Surrogate-model predictions

monoclinic ZrO2 (space group P21/c), complex of a Cu_Zr substitution and Si substituting for Zr by ML-HSE06 -> fixed-charge binding energy (q = +2) 0.68 eV